# ML estimates

ML-r2SCAN+rVV10 with HSE06 band edges predicts that CaPtO3(011) grown on monoclinic Ga2O3(100) has a barrier height for holes going from the film to the substrate of 1.2 eV. ML-r2SCAN+rVV10 with HSE06 band edges gives Fd-3m C(100) on C2/c ZrMo2O8(001) a barrier height for holes going from the film to the substrate of 2.6 eV. ML-r2SCAN+rVV10 with HSE06 band edges gives MgO(100) grown on Li2Te(111) a barrier height for holes going from the film to the substrate of -2.2 eV. ML-r2SCAN+rVV10 with HSE06 band edges gives InNbO4(110) grown on Bi2O3(10-1) a barrier height for holes going from the film to the substrate of -1.6 eV.